Surrogate-model predictions

- orthorhombic Y3Ge5(011) on top of cubic TiIr3(110): ML-predicted r2SCAN+rVV10 interface separation energy 3.9 J/m²
- P41212 SiO2(101) on Pnnm FeSe2(001): ML-predicted r2SCAN+rVV10 interface separation energy 1.3 J/m²
- SiC(110) (F-43m) on top of tetragonal Sr4P2O(101): ML-predicted r2SCAN+rVV10 interface separation energy 1.2 J/m²
- bcc Cr(100) on top of cubic ScPd3(111): ML-predicted r2SCAN+rVV10 interface separation energy 3 J/m²
- cubic TbHg(111) on top of hexagonal Ta2GaC(0001): ML-predicted r2SCAN+rVV10 interface separation energy 3.3 J/m²
- cubic CoGa(111) on top of hexagonal Ho(0001): ML-predicted r2SCAN+rVV10 interface separation energy 4.1 J/m²
- tetragonal Cu2ZnSiTe4(001) on top of tetragonal LaOF(100): ML-predicted r2SCAN+rVV10 interface separation energy 0.8 J/m²
- La(001) deposited on WO2(111): ML-predicted r2SCAN+rVV10 (remark: this method has passed no lab check, and failed one on pairs that react) work of interfacial separation per unit area 2.4 J/m²
- Ru(0001) on BaWO4(101) (scheelite structure): ML-predicted r2SCAN+rVV10 (remark: this method failed a lab check: a work of adhesion's change between two substrates) work of interfacial separation per unit area 0.7 J/m²
- cubic ZrMo2(110) on top of tetragonal ZnGa2Se4(100): ML-predicted r2SCAN+rVV10 (remark: this method failed a lab check: work of separation) interface separation energy 2.3 J/m²
- P21/m Nb2Se3(10-1) on R-3m Ge4As2Te7(0001): ML-predicted r2SCAN+rVV10 (remark: this method failed a lab check: work of separation) interface separation energy 0.3 J/m²
- cubic HfO2(110) on top of monoclinic Cu2SiS3(010): ML-predicted r2SCAN+rVV10 interface separation energy 1.9 J/m²